# Predictions of a model fitted to DFT (not simulated directly)

Compound & Method & Remark & Mass density ρ$_{m}$ [g/cm^3] \\
\hline
amorphous Al$_{0.69}$Sr$_{0.24}$La$_{0.07}$O$_{x}$ & ML-r2SCAN+rVV10 & a learned potential made the glass & 3.7 \\
amorphous Te74Sr26 oxynitride with 8% N & ML-r2SCAN+rVV10 & a learned potential made the glass & 5.2 \\
amorphous silicon tin oxynitride (Si$_{0.55}$Sn$_{0.45}$O$_{1.15}$N$_{0.567}$) & ML-r2SCAN+rVV10 & a learned potential made the glass & 4.5 \\
hafnium-tungsten glass (60 at.% Hf and 40 at.% W) & ML-r²SCAN & a learned potential made the glass & 15.3 \\
amorphous P36Al35Si29 oxide & ML-r2SCAN+rVV10 & a learned potential made the glass & 2.4 \\
amorphous Te$_{0.51}$Mg$_{0.29}$La$_{0.2}$ & ML-r2SCAN+rVV10 & a learned potential made the glass & 5.1 \\
amorphous Sn$_{0.45}$Se$_{0.44}$Zn$_{0.11}$ & ML-r2SCAN+rVV10 & a learned potential made the glass & 5.5 \\
amorphous Zn$_{0.43}$Sn$_{0.41}$Si$_{0.1}$Ga$_{0.06}$O$_{x}$ & ML-r2SCAN+rVV10 & a learned potential made the glass & 5.8 \\
amorphous Hf$_{0.59}$Si$_{0.21}$Ca$_{0.2}$O$_{x}$ & ML-r2SCAN+rVV10 & a learned potential made the glass & 6.7 \\
Fe$_{0.54}$Ga$_{0.34}$Mn$_{0.12}$ glass & ML-r²SCAN & a learned potential made the glass & 7.6 \\
amorphous Sb48Al33Mg19 oxide & ML-r2SCAN+rVV10 & a learned potential made the glass & 4.9 \\
amorphous Al$_{0.44}$Zr$_{0.37}$Nb$_{0.19}$O$_{x}$ & ML-r2SCAN+rVV10 & a learned potential made the glass & 4.5 \\
amorphous tin hafnium oxynitride (Sn$_{0.63}$Hf$_{0.37}$O$_{1.825}$N$_{0.117}$) & ML-r2SCAN+rVV10 & a learned potential made the glass & 7.7 \\
amorphous Al$_{0.48}$Si$_{0.36}$Li$_{0.16}$O$_{x}$ & ML-r2SCAN+rVV10 & a learned potential made the glass & 2.6 \\
amorphous Ni45K33Nb22 & ML-r²SCAN & a learned potential made the glass & 4.5 \\
amorphous Si$_{0.55}$Sc$_{0.32}$Nb$_{0.13}$O$_{x}$ & ML-r2SCAN+rVV10 & a learned potential made the glass & 3.0 \\
Zn$_{0.62}$Ni$_{0.16}$Ta$_{0.11}$Zr$_{0.11}$ glass & ML-r²SCAN & a learned potential made the glass & 8.9 \\
Zr$_{0.54}$Cu$_{0.46}$ glass & ML-r²SCAN & a learned potential made the glass & 7.3 \\
amorphous Se$_{0.56}$Ge$_{0.24}$W$_{0.2}$ & ML-r2SCAN+rVV10 & a learned potential made the glass & 6.0 \\
Mo$_{0.65}$Co$_{0.17}$B$_{0.15}$Y$_{0.03}$ glass & ML-r²SCAN & a learned potential made the glass & 9.2 \\
amorphous aluminum silicon lanthanum oxynitride (Al$_{0.72}$Si$_{0.17}$La$_{0.11}$O$_{0.809}$N$_{0.517}$) & ML-r2SCAN+rVV10 & a learned potential made the glass & 3.6 \\
amorphous Sb20Te21In59 & ML-r2SCAN+rVV10 & a learned potential made the glass & 6.4 \\
amorphous Si72Li23Ni5 oxide & ML-r2SCAN+rVV10 & a learned potential made the glass & 2.4 \\
amorphous Te$_{0.83}$La$_{0.1}$Ge$_{0.07}$ & ML-r2SCAN+rVV10 & a learned potential made the glass & 5.7 \\